1. cesium palladium fluoride CsPd<sub>2</sub>F<sub>5</sub> [Imma]: ML-r²SCAN and HSE06 total (electronic + ionic) dielectric constant 5.93
2. amorphous gallium-germanium-antimony-sulfur (17 at.% Ga, 11 at.% Ge, 25 at.% Sb and 47 at.% S): an ML model of a learned potential density 4.19 g/cm3
3. amorphous Ta73Pd23Hf4 oxide: ML-r²SCAN+rVV10 (remark: a learned potential made the glass) formation energy per atom -2.73 eV atom⁻¹
4. zirconium gallium bromide ZrGaBr [P-3m1]: ML-HSE06 estimated VBM–CBM gap 0.00 eV
5. NbO/ZnS(001): ML-r²SCAN with HSE06 band edges (remark: this method failed a lab check) electron injection barrier 1.32 eV
6. HfRh3 [Pmmn], (010) surface: ML-r2SCAN work function 4.49 eV
7. Rh<sub>2</sub>P(111) [Fm-3m]/ZnO(10-10) [P6<sub>3</sub>mc] interface: ML-r²SCAN+rVV10 (remark: this method failed a lab check) W<sub>sep</sub> 1.59 J m⁻²
8. CuCrTl<sub>2</sub>Y<sub>5</sub>S<sub>8</sub> [Fddd]: ML-PBEsol shear modulus μ 31.9 GPa
9. amorphous germanium-tellurium-sulfur (36 at.% Ge, 53 at.% Te and 11 at.% S): ML-r²SCAN+rVV10 (remark: a learned potential made the glass) density 5.07 g/cm3
10. TaGdON<sub>2</sub> [Pna2<sub>1</sub>]: ML-r2SCAN estimated VBM–CBM gap 1.95 eV
11. Tb2O(SO3)2 [P42/ncm], (100) surface: ML-r2SCAN (remark: 4f levels left out) ionization energy 6.82 eV
12. barium cadmium oxide Ba<sub>3</sub>CdO<sub>4</sub> [Pmmm], (001) surface, from the bulk band edges: ML-HSE06 ionization energy 3.56 eV